# Values estimated by a neural network (not simulated directly)

Q: What does ML-r²SCAN+rVV10 give for amorphous Ga36W6Se47S11 (remark: a learned potential made the glass)?
A: The material density is 4.9 g/cm^3.

Task: estimate the ML-r²SCAN+rVV10 result for amorphous Ni40Hf30Pb30 oxide (remark: a learned potential made the glass).
Answer: material density 8.2 g/cm^3

Q: What does ML-r²SCAN+rVV10 give for amorphous Sb36As8Ag24Si32 (remark: a learned potential made the glass)?
A: The material density is 6.1 g/cm^3.

Task: estimate the ML-r²SCAN+rVV10 result for melt-quenched amorphous 36.1Al2O3·43.5HfO2·20.4SiO2 (remark: a learned potential made the glass).
Answer: material density 5.4 g/cm^3

Task: estimate the ML-r²SCAN+rVV10 result for amorphous Fe52Sr39Ba9 oxynitride with 43% N (remark: a learned potential made the glass).
Answer: material density 4.8 g/cm^3

Task: estimate the ML-DFT-r2SCAN result for a-Nb63W37 (remark: a learned potential made the glass).
Answer: material density 11.8 g/cm^3

Task: estimate the ML-r²SCAN+rVV10 result for melt-quenched amorphous Sb34Te23Se43 (remark: a learned potential made the glass).
Answer: material density 5.4 g/cm^3

Q: What does ML-r²SCAN+rVV10 give for melt-quenched amorphous 36.1Ga2O3·63.9SiO2 (remark: a learned potential made the glass)?
A: The material density is 3.5 g/cm^3.

Task: estimate the ML-r²SCAN+rVV10 result for melt-quenched amorphous 70.1BaO·29.9Bi2O3 (remark: a learned potential made the glass).
Answer: material density 6.6 g/cm^3

Q: What does ML-r²SCAN+rVV10 give for amorphous Zn85Ga15 oxide (remark: a learned potential made the glass)?
A: The material density is 5.4 g/cm^3.

Task: estimate the ML-r²SCAN+rVV10 result for amorphous Si72N12Y11La5 oxynitride with 10% N (remark: a learned potential made the glass).
Answer: material density 3.1 g/cm^3

Q: What does ML-DFT-r2SCAN give for a-Fe54Ni26Pt14B6 (remark: a learned potential made the glass)?
A: The material density is 9.9 g/cm^3.

Task: estimate the ML-r²SCAN+rVV10 result for amorphous In9Se70Te21 (remark: a learned potential made the glass).
Answer: material density 4.9 g/cm^3

Task: estimate the ML-r²SCAN+rVV10 result for amorphous Zr93Ti7 oxide (remark: a learned potential made the glass).
Answer: material density 5.4 g/cm^3

Task: estimate the ML-r²SCAN+rVV10 result for melt-quenched amorphous 43.4ZrO2·27.4WO3·14.3Al2O3·14.9HfO2 (remark: a learned potential made the glass).
Answer: material density 5.8 g/cm^3

Task: estimate the ML-r²SCAN+rVV10 result for melt-quenched amorphous 62La2O3·38Y2O3 (remark: a learned potential made the glass).
Answer: material density 5.8 g/cm^3

Task: estimate the ML-DFT-r2SCAN result for a-W51Ni49 (remark: a learned potential made the glass).
Answer: material density 15.2 g/cm^3

Task: estimate the ML-r²SCAN+rVV10 result for melt-quenched amorphous Ge6Sb23Te71 (remark: a learned potential made the glass).
Answer: material density 5.8 g/cm^3

Q: What does ML-r²SCAN+rVV10 give for melt-quenched amorphous Si57Sb22Se21 (remark: a learned potential made the glass)?
A: The material density is 3.9 g/cm^3.

Task: estimate the ML-r²SCAN+rVV10 result for amorphous In21Ti12Te67 (remark: a learned potential made the glass).
Answer: material density 5.6 g/cm^3

Task: estimate the ML-r²SCAN+rVV10 result for melt-quenched amorphous In44Ge35Te21 (remark: a learned potential made the glass).
Answer: material density 6.1 g/cm^3

Q: What does ML-r²SCAN+rVV10 give for melt-quenched amorphous 39.7Al2O3·32.8Ta2O5·24.1MgO·3.4HfO2 (remark: a learned potential made the glass)?
A: The material density is 5.7 g/cm^3.

Q: What does ML-r²SCAN+rVV10 give for melt-quenched amorphous 29.9B2O3·45.5TiO2·24.7CaO (remark: a learned potential made the glass)?
A: The material density is 3.0 g/cm^3.

Task: estimate the ML-r²SCAN+rVV10 result for amorphous Al44Cu26Na25Ge5 oxide (remark: a learned potential made the glass).
Answer: material density 3.4 g/cm^3

Task: estimate the ML-r²SCAN+rVV10 result for amorphous Sr54Ti21Hf17Ta8 oxide (remark: a learned potential made the glass).
Answer: material density 5.4 g/cm^3

Task: estimate the ML-r²SCAN+rVV10 result for amorphous Zr80Lu20 oxide (remark: a learned potential made the glass).
Answer: material density 6.2 g/cm^3

Q: What does ML-r²SCAN+rVV10 give for melt-quenched amorphous 22.1Ta2O5·37.6ZrO2·28.2SiO2·12.1La2O3 (remark: a learned potential made the glass)?
A: The material density is 5.9 g/cm^3.

Task: estimate the ML-r²SCAN+rVV10 result for amorphous Bi63Ge20Na17 oxide (remark: a learned potential made the glass).
Answer: material density 7.2 g/cm^3

Q: What does ML-r²SCAN+rVV10 give for melt-quenched amorphous 50Y2O3·28.6La2O3·21.4TiO2 (remark: a learned potential made the glass)?
A: The material density is 5.4 g/cm^3.

Task: estimate the ML-DFT-r2SCAN result for a-Fe51Co31B10P8 (remark: a learned potential made the glass).
Answer: material density 7.6 g/cm^3

Q: What does ML-r²SCAN+rVV10 give for melt-quenched amorphous 58ZrO2·42SrO (remark: a learned potential made the glass)?
A: The material density is 4.9 g/cm^3.

Q: What does ML-r²SCAN+rVV10 give for melt-quenched amorphous 52SiO2·48WO3 (remark: a learned potential made the glass)?
A: The material density is 4.0 g/cm^3.